## Ga$_2$Ge$_2$S$_7$(111) slab in Cmc2$_1$
an ML model of the study of adsorption in HSE06 (starting from r2SCAN+rVV10's structures) results
ΔE$_{ads}$(CO) at the HSE06 level: -0.3 eV

## Sr$_5$F$_3$(100) slab in C2/m
an ML model of the study of adsorption in HSE06+D4 (starting from r2SCAN's structures) results
ΔE_N* (HSE06+D4): -1.6 eV

## Sc$_8$RhGa$_3$(20$\bar{2}$3) slab in P6$_3$mc
ML-r2SCAN meta-GGA results
OOH adsorption energy (r2SCAN): 0.9 eV

## La$_3$Te$_2$S(100) slab in C2/m
ML-RPBE results
OH adsorption energy (RPBE): -1.6 eV

## TbHfZn2 in Cmcm, (100) surface
ML-RPBE results
CH$_3$ adsorption energy (RPBE): 0.1 eV

## Hf2Rh6C in Fm-3m, (210) surface
ML-RPBE results
DFT (RPBE) adsorption energy for C*: 1.7 eV

## Sr$_3$Ga$_4$Si$_2$(10$\bar{1}$) slab in C2/m
an ML model of the study of adsorption in HSE06+D4 (starting from r2SCAN's structures) results
ΔE_S* (HSE06+D4): -2.1 eV

## In2La4S9 in Pbam, (010) surface
an ML model of the study of adsorption in HSE06 (starting from r2SCAN+rVV10's structures) results
adsorption energy E$_{ads}$ of Cl at the HSE06 level: -0.8 eV

## Ba$_4$Ca$_{12}$Mg$_9$Cu$_3$(01$\bar{1}$2) slab in R$\bar{3}$
an ML model of the study of adsorption in HSE06+D4 (starting from r2SCAN's structures) results
E$_{ads}$ of OH (HSE06+D4): -2.4 eV

## Nb6Ru7Mg16 in Fm-3m, (111) surface
ML-BEEF-vdW, on RPBE's structures results
E$_{ads}$(H) from BEEF-vdW: -0.9 eV

## La$_5$PdP$_4$(310) slab in I4/m
an ML model of the study of adsorption in HSE06+D4 (starting from r2SCAN+rVV10's structures) results
ΔE_O* (HSE06+D4): -1.6 eV

## BaIn$_5$(10$\bar{1}$0) slab in P6/mmm
ML-r2SCAN meta-GGA results
meta-GGA (r2SCAN) adsorption energy for *H: 0.1 eV